* KBr(100)/SrSO4(100) [Cmcm] interface: ML-r2SCAN+rVV10 with HSE06 band edges valence band offset Ev(KBr) − Ev(SrSO4) 1.5 eV
* LaPd8(100) surface (I4/mmm, No. 139): ML-r²SCAN work function Φ 4.4 eV